Machine-learning estimates.

Task: estimate the ML-r2SCAN+rVV10 result for CuZn(110)/MoSi2(110) (remark: this method failed a lab check).
Answer: work of separation (WoS) 2.97 J m-2

Task: estimate the ML-r2SCAN+rVV10 result for Sn(100)/Ni2Si(101) (remark: this method failed a lab check).
Answer: work of separation (WoS) 2.17 J m-2

Q: What does ML-r2SCAN+rVV10 give for Au(111)/rutile-structured GeO2(101) (remark: this method failed a lab check)?
A: The work of separation (WoS) is 0.77 J m-2.

Q: What does ML-r2SCAN+rVV10 give for Ga(010)/β-gallia-structured Al2O3(100) (remark: this method failed a lab check)?
A: The work of separation (WoS) is 0.29 J m-2.